Estimates, from a fitted model

For each compound: ML-estimated average atomic volume [Å³ per atom]; ML-estimated hardness [GPa]; ML-estimated thermal conductivity [W/(m K)]
Na$_{4}$Hf$_{2}$TiC$_{4}$O$_{16}$ | 11.75, 3.91, 2.3
La2PtO4 | 14.88, 7.1, 3.2
Gd$_{2}$Pd$_{14}$B$_{5}$ | 13.87, 5.7, 23
EuH$_{4}$Al$_{6}$N$_{2}$O$_{7}$ | 11.62, 8.7, 4.4
GaVMoO7 | 14.24, 5.2, 2.5
C$_{9}$H$_{4}$O$_{2}$SGe | 12.62, 3.01, 3.2
Co$_{0.05}$Mg$_{0.95}$O | 9.40, 9.3, 15
GaH$_{10}$C$_{2}$Ge$_{0.01}$N$_{0.99}$ | 9.89, 1.18, 1.9
SmMn$_{2}$Pb | 21.6, 2.88, 3.3
Pr$_{2}$Ba$_{2}$Fe$_{2}$P$_{4}$O | 22.2, 4.84, 1.9
Na5IO6 | 12.28, 2.12, 2.6
Ca$_{2}$Mo$_{2}$O$_{6}$F | 12.39, 7.1, 2.6
Cr$_{2}$Er | 17.35, 4.48, 5.0
Cs₂NaBiBr₀.₇I₅.₃ | 44.2, 0.59, 0.25
La$_{15}$Ga$_{44}$Ni$_{52}$ (P$\bar{6}$m2) | 15.81, 6.2, 18
PrAsS$_{4}$ | 24.2, 2.15, 1.5